{"compound": "lanthanum indate/KTaₓNb₁₋ₓO₃ (x = 0.5) heterojunction grown on KTa₀.₇₅Nb₀.₂₅O₃(001)", "method": "an ML model of a dielectric-dependent hybrid + SOC", "remark": "this method failed a lab check", "hole barrier from the first layer into the second [eV]": 0.18}
{"compound": "lead metastannate/yttrium indium oxide heterojunction grown on La₀.₅Bi₀.₅ScO₃(001)", "method": "an ML model of a dielectric-dependent hybrid + SOC", "remark": "this method failed a lab check", "hole barrier from the first layer into the second [eV]": 0.43}
{"compound": "strontium hafnate/KₓNa₁₋ₓSbO₃ (x = 0.5) heterojunction grown on YInO₃(001)", "method": "an ML model of a dielectric-dependent hybrid + SOC", "remark": "this method failed a lab check", "hole barrier from the first layer into the second [eV]": 0.04}
{"compound": "β-AlₓIn₁₋ₓGaO₃ (x = 0.75)/β-Al₀.₇₅In₀.₅Ga₀.₇₅O₃ heterojunction grown on β-AlGaO₃(010)", "method": "an ML model of a dielectric-dependent hybrid + SOC", "remark": "this method failed a lab check", "hole barrier from the first layer into the second [eV]": -0.05}
{"compound": "β-Al₁.₂₅In₀.₂₅Ga₀.₅O₃/β-Al₀.₂₅In₀.₅Ga₁.₂₅O₃ heterojunction grown on β-Al₁.₅Ga₀.₅O₃(2̄01)", "method": "an ML model of a dielectric-dependent hybrid + SOC", "remark": "this method failed a lab check", "hole barrier from the first layer into the second [eV]": -0.52}
{"compound": "β-Al1.25In0.25Ga0.5O3/β-Al0.25Ga1.75O3 on β-AlGaO3(010)", "method": "an ML model of a dielectric-dependent hybrid + SOC", "remark": "this method failed a lab check", "hole barrier from the first layer into the second [eV]": -0.16}
{"compound": "Sr0.5Pb0.5HfO3/Sr0.5Ca0.5Hf0.25Sn0.75O3 on PbSnO3(001)", "method": "an ML model of a dielectric-dependent hybrid + SOC", "remark": "this method failed a lab check", "hole barrier from the first layer into the second [eV]": 1.39}
{"compound": "KTaₓNb₁₋ₓO₃ (x = 0.75)/BaₓPb₁₋ₓTiO₃ (x = 0.5) heterojunction grown on SrZrO₃(001)", "method": "an ML model of a dielectric-dependent hybrid + SOC", "remark": "this method failed a lab check", "hole barrier from the first layer into the second [eV]": -0.52}
{"compound": "yttrium indium oxide/SrₓCa₁₋ₓZrO₃ (x = 0.5) heterojunction grown on K₀.₅Na₀.₅TaO₃(001)", "method": "an ML model of a dielectric-dependent hybrid + SOC", "remark": "this method failed a lab check", "hole barrier from the first layer into the second [eV]": 0.71}
{"compound": "β-(AlₓGa₁₋ₓ)₂O₃ (x = 0.375)/β-Al₁.₅In₀.₂₅Ga₀.₂₅O₃ heterojunction grown on β-Al₁.₂₅In₀.₅Ga₀.₂₅O₃(2̄01)", "method": "an ML model of a dielectric-dependent hybrid + SOC", "remark": "this method failed a lab check", "hole barrier from the first layer into the second [eV]": 0.12}
{"compound": "SrZrₓTi₁₋ₓO₃ (x = 0.5)/KTaₓNb₁₋ₓO₃ (x = 0.5) heterojunction grown on KTaO₃(001)", "method": "an ML model of a dielectric-dependent hybrid + SOC", "remark": "this method failed a lab check", "hole barrier from the first layer into the second [eV]": -0.14}
{"compound": "BaₓPb₁₋ₓZrO₃ (x = 0.5)/Ba₀.₅Ca₀.₅Zr₀.₂₅Hf₀.₇₅O₃ heterojunction grown on Ba₀.₅Ca₀.₅HfO₃(001)", "method": "an ML model of a dielectric-dependent hybrid + SOC", "remark": "this method failed a lab check", "hole barrier from the first layer into the second [eV]": 1.01}